# Output of a DFT surrogate (not first-principles results)

When the (0001) surface of KAlSiAs2 [P63mc] (from the bulk band edges) is calculated with ML-r²SCAN+rVV10, the ionization potential is 1.72 eV.

We ran ML-HSE06 on the (10-11) surface plane of trigonal terbium trihydride (from the bulk band edges) (remark: 4f levels left out) and found that its ionization potential is 4.33 eV.

We ran ML-r²SCAN+rVV10 on the (103) surface plane of orthorhombic As2SeY2Zn [Pnma, no. 62] (from the bulk band edges) and found that its ionization potential is 4.37 eV.

We ran ML-r²SCAN+U on the (100) surface plane of orthorhombic Li7Mn21O46Sr2Zr [Pna2_1, no. 33] (from the bulk band edges) and found that its ionization potential is 5.14 eV.

When the (110) surface plane of monoclinic O7Pu2Ti2 [C2/m, no. 12] (from the bulk band edges) is calculated with ML-r²SCAN, the ionization potential is 4.16 eV.

When the (210) surface plane of cubic Al4As3Sb [P-43m, no. 215] (from the bulk band edges) is calculated with ML-r²SCAN+rVV10, the ionization potential is 5.35 eV.

We ran ML-HSE06 on the (100) surface plane of monoclinic Au2OSe4Zr [Pm, no. 6] (from the bulk band edges) and found that its ionization potential is 5.84 eV.

When the (110) surface plane of cubic Al5CRbSe6 [F-43m, no. 216] (from the bulk band edges) is calculated with ML-HSE06, the ionization potential is 6.00 eV.

We ran ML-HSE06 on the (11-1) surface of Cs2PuO2Cl4 [Cm] (from the bulk band edges) and found that its ionization potential is 7.29 eV.

When the (01-12) surface plane of rhombohedral F6SrTe [R-3m, no. 166] (from the bulk band edges) is calculated with ML-HSE06, the ionization potential is 7.43 eV.

When the (010) surface plane of orthorhombic HgSeTe4Zn4 [Imm2, no. 44] (from the bulk band edges) is calculated with ML-r²SCAN+rVV10, the ionization potential is 5.33 eV.

We ran ML-HSE06 on the (0001) surface plane of rhombohedral K3NpRh3S8 [R-3m, no. 166] (from the bulk band edges) and found that its ionization potential is 2.51 eV.

We ran ML-HSE06 on the (100) surface of Pt2HfO6 [Pnnm] (from the bulk band edges) and found that its ionization potential is 7.76 eV.

We ran ML-HSE06 on the (01-12) surface plane of rhombohedral Cs2F6GaLi [R-3m, no. 166] (from the bulk band edges) and found that its ionization potential is 8.43 eV.

We ran ML-HSE06 on the (010) surface of MgCdSe2 [Cm] (from the bulk band edges) and found that its ionization potential is 6.60 eV.

We ran ML-r²SCAN on the (2-1-16) surface plane of rhombohedral CaIn2O6Pb [R3, no. 146] (from the bulk band edges) and found that its ionization potential is 6.68 eV.

We ran ML-r²SCAN on the (10-2) surface plane of monoclinic F2Hf2Mg5O8 [P2_1/c, no. 14] (from the bulk band edges) and found that its ionization potential is 6.16 eV.

When the (10-10) surface plane of hexagonal C9N15Nd2Sc [P6_3, no. 173] (from the bulk band edges) is calculated with ML-r²SCAN (remark: 4f levels left out), the ionization potential is 6.87 eV.

When the (10-2) surface plane of monoclinic EuGeK2Se5 [P2_1/c, no. 14] (from the bulk band edges) is calculated with ML-HSE06, the ionization potential is 4.28 eV.

When the (10-11) surface plane of hexagonal BaP [P-62m, no. 189] (from the bulk band edges) is calculated with ML-HSE06, the ionization potential is 2.60 eV.

We ran ML-r²SCAN on the (010) surface plane of orthorhombic N3ScW [Ama2, no. 40] (from the bulk band edges) and found that its ionization potential is 5.97 eV.

We ran ML-r²SCAN on the (001) surface plane of triclinic Cs9FeGa2Pt6 [P1, no. 1] (from the bulk band edges) and found that its ionization potential is 1.79 eV.

When the (001) surface plane of monoclinic BGaLi2O4 [P2_1/c, no. 14] (from the bulk band edges) is calculated with ML-HSE06, the ionization potential is 7.79 eV.

We ran ML-HSE06 on the (101) surface plane of monoclinic Ge3O7Pb [P2_1/m, no. 11] (from the bulk band edges) and found that its ionization potential is 7.54 eV.